A fitted model's guesses

Within ML-r²SCAN, CaCo2SbN [Cm] is found to have an estimated band gap of 0.00 eV.